Estimates, from a fitted model

For each compound: ML-estimated formation enthalpy [eV/atom]; ML-estimated thermal conductivity [W m⁻¹ K⁻¹]; ML-estimated bulk modulus K [GPa]; ML-estimated Debye temperature Θ_D [K]; ML-estimated melting temperature [K]
KRb2PdBrCl4 = -1.69, 0.76, 14, 160, 751
RbGeBr5 = -1.10, 0.441, 10, 120, 495
Ti4Zn2O = -1.00, 5.7, 150, 430, 1665
CsY2MnCuO8 = -2.42, 2.07, 90, 360, 1468
BaB2SO7 = -2.53, 2.65, 56, 400, 1137
TiGaIr2 = -0.77, 18.6, 250, 340, 2070
DyOF = -4.22, 5.1, 140, 400, 2429
NiBi2O4 = -1.27, 2.00, 66, 250, 1324